Rb3Bi2I6Cl3 in P-3m1, (02-21) surface by ML-r2SCAN+rVV10 => ionization potential 6.2 eV
Sr2AgF7 in P21, (100) surface by ML-r2SCAN+rVV10 => ionization potential 8.2 eV
In4MgSb4S in Cm, (010)-oriented surface by ML-r2SCAN+rVV10 => ionization potential 5.0 eV
OsCa2O4 in Pbca, (010)-oriented surface by ML-r2SCAN meta-GGA => ionization potential 4.0 eV
Ca2ZrGeN4 in I-42m, (101) surface by ML-r2SCAN meta-GGA => ionization potential 3.1 eV
WAgBa3O6F in P2_1, (001)-oriented surface by ML-r2SCAN meta-GGA => ionization potential 3.2 eV
HfSb2O5 in P21/c, (011) surface by ML-r2SCAN meta-GGA => ionization potential 6.0 eV
ScLaSe3 in Cmcm, (110)-oriented surface by ML-r2SCAN meta-GGA => ionization potential 5.8 eV
Bi4La2O8Se in P4/mmm, (001)-oriented surface by ML-r2SCAN+rVV10 => ionization potential 5.4 eV
NbZn2Mg2Li3Te8 in P-4, (001)-oriented surface by ML-r2SCAN meta-GGA => ionization potential 5.2 eV
CrF3 in R-3c, (10-10)-oriented surface by ML-r2SCAN meta-GGA => ionization potential 8.0 eV
MnSrO2 in P3_121, (10-10)-oriented surface by ML-r2SCAN+U => ionization potential 3.3 eV
ScYS3 in Cmcm, (011)-oriented surface by ML-r2SCAN+rVV10 => ionization potential 6.4 eV
TlGeSe3 in P1, (001)-oriented surface by ML-r2SCAN meta-GGA => ionization potential 5.5 eV
Na8Al6Si6O24S in P23, (111) surface by ML-r2SCAN meta-GGA => ionization potential 4.7 eV
Co2HfSnO6 in Pmn21, (010) surface by ML-r2SCAN+U+rVV10 => ionization potential 6.0 eV
V2CaRb2O7 in Cm, (20-1)-oriented surface by ML-r2SCAN+U => ionization potential 5.5 eV
Ni2GeO4 in Fd-3m, (100) surface by ML-r2SCAN+U => ionization potential 6.9 eV
BaSiO3 in P212121, (010) surface by ML-r2SCAN meta-GGA => ionization potential 5.3 eV
Ca4SnS5 in C2/m, (001) surface by ML-r2SCAN meta-GGA => ionization potential 5.0 eV
ZnMg3P2N6 in P2_1, (001)-oriented surface by ML-r2SCAN+rVV10 => ionization potential 4.7 eV
Rb2KScO3 in C2/m, (11-1) surface by ML-r2SCAN meta-GGA => ionization potential 2.9 eV
FeNaO2 in I-42d, (110)-oriented surface by ML-r2SCAN+rVV10 => ionization potential 4.6 eV
SrLi2F4 in I-4, (101)-oriented surface by ML-r2SCAN+rVV10 => ionization potential 7.9 eV